Au(111)/Cu2ZnSnS4(001) interface by ML-r2SCAN+rVV10 (remark: this method failed a lab check) -> work of separation 1.21 J/m²
Y3AlO6 (Cmc21), (010) surface by ML-r²SCAN -> surface energy 1.62 J/m²
Nb3Sb2Te5 (I-43m), Br on Te's site, in the growth that favours it most by ML-r2SCAN with HSE06 band edges (remark: further charges may be stable) -> formation energy with Fermi level in mid gap 1.13 eV
amorphous B52H42N6 at 1.175 g/cm³ by ML-r2SCAN+rVV10 (remark: a learned potential made the glass) -> formation energy -0.15 eV/atom
Ag2TeI4 (C2/m) by ML-r2SCAN+rVV10 -> hole mass 0.93 m_e
Ga2S3 (Cmc21), S-site P by an ML model of the study of a defect (r2SCAN, against HSE06's band edges) (remark: further charges may be stable) -> defect's formation energy in mid-gap, under the growth that favours it 0.73 eV
NiSn9 (P4/mmm) by ML-r²SCAN -> resistivity at 300 K 17.2 μΩ cm
Cr3IrN (Pm-3m), (221) surface by an ML model of the study of adsorption in HSE06 (starting from r2SCAN+rVV10's structures) -> adsorption energy of O by HSE06 -1.42 eV
RbInP2O7 (P21) by ML-r²SCAN -> mean electron effective mass 0.52 electron masses
Sn (I41/amd), dilute-limit Si incorporation by ML-r²SCAN -> heat of solution from its element 0.95 eV
Zr2VCu (Amm2) by ML-r²SCAN -> shear modulus 32.2 GPa
Pd5Au2Sn (I4/mmm) by ML-r2SCAN+rVV10 -> plasma frequency 4.20 eV
Ca3In9Ga3CuO24 (P3) by ML-r2SCAN+rVV10, without spin-orbit coupling, over all directions -> mean electron effective mass 9.2 electron masses
TaSe2/1L-TiS3 junction by ML-r2SCAN+rVV10 with HSE06 band edges (remark: this method failed a lab check) -> electron barrier 0.79 eV
W9Si (P4/nmm), (112) surface by ML-r²SCAN -> surface energy 3.35 J/m²
rhodium in ruthenium at 700 K by ML-r²SCAN -> free energy of segregation to grain boundaries -0.18 eV